Machine-learning estimates, not calculations

| formula | case | method | migration barrier [eV] |
|---|---|---|---|
| monoclinic HfO2 | carbon–vacancy pair moving on the oxygen sublattice, charge state +2 | ML-predicted HSE | 2.42 |